Properties predicted by machine learning for known or invented materials (not calculations).

CsCdCrF6 [Imma]
functional: ML-r2SCAN+U
energy separation to the next valence band of the same spin: 0.042 eV

K3MgRu2O6 [P-1]
functional: ML-DFT-r2SCAN
energy separation to the next valence band of the same spin: 0.040 eV